AgZnCO3 in C2/m was studied in ML-r2SCAN meta-GGA, where its energy of formation equals -1.11 eV per atom.